- trigonal KPrMgCd2S5 (space group P3m1): ML-HSE (remark: 4f levels left out) predicted band-gap energy 2.62 eV
- hexagonal KBeH3 (space group P63/mmc): ML-HSE predicted band-gap energy 4.10 eV